Surrogate-model predictions

| crystal | method | remark | result |
|---|---|---|---|
| cubic CoGa(111)/monoclinic NbAs2(20-1) | ML-r²SCAN+rVV10 | - | separation work 3 J m⁻² |
| P6/mmm TiB2(10-12) on Cmcm TaB(001) | ML-r²SCAN+rVV10 | - | separation work 4.26 J m⁻² |
| CuPd(110) bonded to PbF2(110) | ML-r²SCAN+rVV10 | this method failed a lab check: a work of adhesion's change between two substrates | ideal work of separation (W_sep) 0.73 J m⁻² |
| cubic Ca(111)/cubic KBr(100) | ML-r²SCAN+rVV10 | this method failed a lab check: work of separation | separation work 0.21 J m⁻² |
| tetragonal TaP(001)/tetragonal TaAs(001) | ML-r²SCAN+rVV10 | - | separation work 6.53 J m⁻² |
| orthorhombic ZrO2(100)/cubic Bi12GeO20(100) | ML-r²SCAN+rVV10 | - | separation work 1.56 J m⁻² |
| cubic NbIr3(100)/hexagonal MoN(10-10) | ML-r²SCAN+rVV10 | - | separation work 5.22 J m⁻² |
| hexagonal Ta4AlC3(0001)/cubic TiTc(100) | ML-r²SCAN+rVV10 | - | separation work 5.34 J m⁻² |